Estimates for ideal, clean interfaces

HfMo2(110) covered by Ir2Si(100)
functional: ML-r²SCAN+rVV10
W_sep: 6 J m⁻²

LaH2(111) covered by Ti3AlC2(0001)
functional: ML-r²SCAN+rVV10
W_sep: 2.1 J m⁻²

PdCoO2(01-12) covered by Hf(10-10)
functional: ML-r²SCAN+rVV10
W_sep: 4.1 J m⁻²

La2Si2O7(011) covered by AlB2-type YSi2(10-11)
functional: ML-r²SCAN+rVV10
remark: this method failed a lab check: work of separation
W_sep: 0.8 J m⁻²

LaS(100) covered by FeRh(110)
functional: ML-r²SCAN+rVV10
W_sep: 1.8 J m⁻²

B13C2(0001) covered by MoP(0001)
functional: ML-r²SCAN+rVV10
W_sep: 5.2 J m⁻²

F-43m CdS(110) on Pm-3m TlBr(110)
functional: ML-r²SCAN+rVV10
W_sep: 0.6 J m⁻²

Mg2Si(110) covered by Ba2PbO4(001)
functional: ML-r²SCAN+rVV10
W_sep: 1.8 J m⁻²

cubic GaN(111)A covered by Tm(0001)
functional: ML-r²SCAN+rVV10
remark: this method failed a lab check: work of separation
W_sep: 4 J m⁻²

P4/nmm ZrSiSe(001) on I41/a BaMoO4(001)
functional: ML-r²SCAN+rVV10
remark: this method failed a lab check: work of separation
W_sep: 0.3 J m⁻²

MgWO4(110) covered by Li(100)
functional: ML-r²SCAN+rVV10
remark: this method failed a lab check: work of separation
W_sep: 1.7 J m⁻²

R-3m RbSmO2(10-14) on Cmcm Gd3NbO7(010)
functional: ML-r²SCAN+rVV10
W_sep: 1.1 J m⁻²

FePt(101) covered by TiIr3(111)
functional: ML-r²SCAN+rVV10
W_sep: 4.9 J m⁻²

Cd(10-10) covered by Au(100)
functional: ML-r²SCAN+rVV10
W_sep: 2.3 J m⁻²

LaScO3(100) covered by CoAl(110)
functional: ML-r²SCAN+rVV10
remark: this method failed a lab check: work of separation
W_sep: 1.4 J m⁻²

Ta4N5(001) covered by PtAl(100)
functional: ML-r²SCAN+rVV10
W_sep: 2.1 J m⁻²